crystal  space group  case  theory  remark  result
Al<sub>4</sub>TiSc  #216  neutral scandium vacancy (V<sub>Sc</sub>), scandium chemical potential at its upper limit  ML-DFT-r2SCAN  -  energy of formation 2.72 eV
lithium/gallium nitride (10-10) stack  -  -  ML-r2SCAN with HSE06 band edges  this method failed a lab check  Schottky barrier height for electrons 1.01 eV
CuH<sub>4</sub>FeBr<sub>3</sub>  #130  -  ML-r2SCAN+U+rVV10 and HSE06  -  static dielectric constant ε<sub>0</sub> 6.9
indium monoselenide (0001) [P-6m2]/tetragonal nickel fluoride (100) stack  -  -  ML-r2SCAN+rVV10 with HSE06 band edges  -  valence band offset E<sub>v</sub>(film) − E<sub>v</sub>(substrate) 3.57 eV
Ca2Ti3O8  C2/m  F on O's site, in the growth that favours it most  ML-r2SCAN with HSE06 band edges  further charges may be stable  formation energy with the Fermi level at midgap -1.32 eV
cubic hafnium carbide (100) deposited on cubic tantalum nitride (100)  -  -  ML-r2SCAN+rVV10  this method failed a lab check  ideal work of separation 3.05 J/m^2
Ba2Cu3O2Se2  I4/mmm  (411) surface  ML-DFT-r2SCAN  -  work function φ 3.58 eV
LaCs<sub>2</sub>F<sub>5</sub>  #62  -  ML-DFT-r2SCAN  -  static dielectric constant ε<sub>0</sub> 8.8
bixbyite-type praseodymium(III) oxide (110) covered by hexagonal YGa<sub>2</sub>(10-11)  -  -  ML-r2SCAN+rVV10 with HSE06 band edges  this method failed a lab check; 4f levels left out  Schottky barrier height for electrons 1.28 eV
cubic scandium monosulfide (100) deposited on orthorhombic Ba<sub>2</sub>ZnSb<sub>2</sub>(110)  -  -  ML-r2SCAN+rVV10  this method failed a lab check  ideal work of separation 0.49 J/m^2
Zn<sub>3</sub>Pd<sub>2</sub>Si(100)  #227  -  ML-RPBE  -  RPBE-calculated nitrogen adsorption energy ΔE_N* 0.81 eV
InBiTeS<sub>2</sub>  #11  antimony on the tellurium site (Sb<sub>Te</sub>), at the allowed chemical potentials that minimize its formation energy  ML-r2SCAN+rVV10 with HSE06 band edges  further charges may be stable  formation energy with the Fermi level at midgap 0.72 eV
MoBa<sub>29</sub>O<sub>32</sub>  #65  -  ML-DFT-HSE06  -  predicted electronic band gap 3.01 eV
Al<sub>3</sub>Zr<sub>2</sub>Sc  #74  -  ML-DFT-r2SCAN  -  predicted electronic band gap 0.00 eV
Ti<sub>4</sub>Ca<sub>3</sub>BaO<sub>12</sub>  #107  neutral barium vacancy (V<sub>Ba</sub>), barium chemical potential at its upper limit  ML-DFT-r2SCAN  -  energy of formation 9.10 eV
amorphous SiO<sub>2</sub>/HfO<sub>2</sub> with a mixed-oxide dipole layer (50% Nd, 50% Y, 3.6×10¹⁴ cations/cm²)  -  -  ML-DFT-r2SCAN  a learned potential made the glass; this method failed a lab check; the HfO2 is largely crystalline  V<sub>t</sub> shift -0.505 V